All values below are estimates from a machine-learned model of what the named method would give, not calculations or measurements. Some random noise has been added.

Q: What is the estimated HSE06 neutral-interstitial binding energy for the H interstitial attached to a vacant site bordered by four Bi in substitutional positions in Si? A: 0.7 eV.
Within estimated HSE06, the neutral-state binding energy for the Hf_i defect and substitutional Mg in adjacent positions in the silicon lattice comes to 2.24 eV.
Here the binding energy (neutral pair relative to its separate neutral parts, positive if bound) for the first-neighbour pair formed by Ni substituting for Ge and the Nb_Ge substitutional defect in SiGe is given by estimated HSE06 as about 1.44 eV.
In the estimated HSE06 description of silicon containing Y on a host lattice site and one Sc atom in place of a host Si atom as nearest neighbours, the pair stabilization energy (energy saved by combining two neutral defects into a neutral complex) is 2.4 eV.
Note on an interstitial B atom added to a vacancy whose nearest neighbours include one Bi in Ge (Fd-3m): incremental binding energy (separate cluster and interstitial minus the combined complex, all neutral) with estimated HSE06 is 4.68 eV.
[estimated HSE06] The binding energy (energy released when two neutral defects form a neutral pair) for a complex of one vanadium atom in an interstitial position and Pt at an interstitial site at nearest-neighbour separation in silicon is about 1.0 eV.
When Be on the Si sublattice next to a single Pd atom replacing Ge in SiGe is treated with estimated HSE06, the pair binding energy (neutral charge states, negative if unbound) is 0.5 eV.
For a system consisting of the 1NN complex of interstitial B with O occupying one Ge site in SiGe, ordered as zinc blende (the real alloy is random), the estimated HSE06 pair binding strength (energy by which the neutral pair lies below its separate neutral constituents) is 4.3 eV.
Within estimated HSE06, the defect binding energy (pair and separate parts all uncharged, positive means bound) for B substituting for Si next to Co at a site normally held by Ge in SiGe comes to -0.2 eV.
Method: estimated HSE06; property: neutral-state binding energy; structure: a defect pair in SiGe with one Zn atom in place of a host Si atom next to the Mn_Ge substitutional defect; value: 0.49 eV.
We report the estimated HSE06 binding energy (neutral pair relative to its separate neutral parts, positive if bound) for an interstitial Ru atom next to the As-on-Si substitution in silicon as 0.0 eV.
If estimated HSE06 is used for the first-neighbour pair formed by the Nb_i defect and Sc substituting for Si in silicon (remark: all defects neutral), the resulting pair binding energy is about 2.3 eV.
Estimated HSE06 puts the pairing energy (isolated neutral defects minus neutral pair, positive if bound) for SiGe containing Cu occupying one Si site and one N atom in an interstitial position as nearest neighbours at 1.0 eV.
The table lists the estimated HSE06 trap binding energy (last interstitial only, all species neutral, positive if trapped) for the complex formed when a single H interstitial joins the SbV complex in silicon as 2.3 eV.
The defect-pair binding energy (all species neutral, positive for attraction) obtained with estimated HSE06 for Ga on a host lattice site in the first coordination shell of one S atom in an interstitial position in silicon is -0.1 eV.
Within estimated HSE06, the pair dissociation energy (energy needed to split the neutral pair into isolated neutral defects) for Ag on the Si sublattice in the first coordination shell of a single Mg atom replacing Ge in SiGe comes to 1.52 eV.
